Formula & Space group & Functional & RI \\
\hline
SnMgCdSe3 & #11 & ML-hybrid DFT (HSE06) & 2.76 \\
UPaLiO6 & #15 & ML-hybrid DFT (HSE06) & 2.09 \\